Surrogate-model predictions

According to surrogate r2SCAN, Ta_i diffusion in tetragonal zirconium dioxide in P42/nmc, no. 137 (+5 charge state) has a migration barrier of 2.59 eV. At the ML-estimated HSE06 level, Ba on Hf's site next to interstitial O in monoclinic HfO2 in P21/c (remark: shallow levels aren't counted) shows a (0/2−) charge transition level above the VBM of 1.88 eV. At the ML-estimated HSE06 level, S on C's site next to vanadium (V, which isn't a vacancy) on C's site in 3C-SiC in F-43m shows an E_bind (neutral defects, energy released on pairing) of 0.44 eV.